Estimated by a model fitted to DFT

c-diindium trioxide, Ta_In-Te_O
functional: ML-DFT-HSE06
remark: shallow levels aren't counted
E(4+/6+) - E_VBM: 0.33 eV

4H-carborundum, Te_Si-Li_i
functional: ML-DFT-HSE06
pair binding energy (Te_Si⁰ + Li_i⁺ + e⁻ -> (Te_Si-Li_i)⁰, isolated defects minus complex): 0.98 eV

monoclinic ordered Hf0.5Zr0.5O2 (Pc), Y_Zr-Be_i, chemically ordered alloy
functional: ML-predicted DFT-HSE06
remark: shallow levels aren't counted
E_CBM - E(3-/-): 0.17 eV

tetragonal SrTiO3 (I4/mcm), Mo on Sr's site next to Nb on Ti's site
functional: ML-predicted DFT-HSE06
remark: shallow levels aren't counted
E_CBM - E(+/2+): 0.28 eV

monoclinic indium gallium zinc oxide (P2/m), Y_Zn-Zn_Ga, chemically ordered alloy
functional: estimated DFT-HSE06
pair binding energy (Y_Zn⁺ + Zn_Ga⁻ -> (Y_Zn-Zn_Ga)⁰, isolated defects minus complex): 0.44 eV

2H-tungsten(IV) selenide (P63/mmc), Ge_W-V_Se
functional: ML-predicted DFT-HSE06
pair binding energy (Ge_W⁻ + V_Se⁰ -> (Ge_W-V_Se)⁻, isolated defects minus complex): 0.62 eV

2H-aluminium nitride, C_N-N_i
functional: ML-predicted DFT-HSE06
pair binding energy (C_N⁺ + N_i⁺ -> (C_N-N_i)²⁺, isolated defects minus complex): 3.13 eV

orthorhombic hafnium(IV) oxide (Pca21), Sc_Hf-Ni_i
functional: surrogate DFT-HSE06
remark: shallow levels aren't counted
E(3-/2-) - E_VBM: 5.54 eV

zinc-blende gallium monoarsenide (F-43m), Cl_As-Re_Ga
functional: estimated DFT-HSE06
pair binding energy (Cl_As⁰ + Re_Ga⁰ -> (Cl_As-Re_Ga)⁰, isolated defects minus complex): 0.99 eV

diamond-cubic Ge (Fd-3m), Zn on Ge's site next to Zn on Ge's site
functional: ML-estimated DFT-HSE06
pair binding energy (Fermi energy at the conduction band edge, isolated defects minus complex): -1.45 eV

zinc-blende aluminium arsenide (F-43m), Ag_Al-Sr_Al
functional: ML-predicted DFT-HSE06
pair binding energy (Ag_Al⁰ + Sr_Al⁰ -> (Ag_Al-Sr_Al)⁰, isolated defects minus complex): 0.42 eV

rutile TiO2 (P42/mnm), F on O's site next to Si on Ti's site
functional: ML-predicted DFT-HSE06
remark: shallow levels aren't counted
E(0/+) - E_VBM: 3.16 eV